Approximate values from a learned model for possibly hypothetical materials (not simulated directly).

When Hf$_{2}$InCdB$_{3}$ (P-3m1, #164) is calculated with ML-r²SCAN+rVV10, the estimated band gap E$_{g}$ is 0.0 eV. We ran ML-DFT-r2SCAN on amorphous zirconium tantalum aluminum oxide (Zr$_{0.58}$Ta$_{0.28}$Al$_{0.14}$O$_{2.07}$) (remark: a learned potential made the glass) and found that its dielectric constant κ (static) is 20.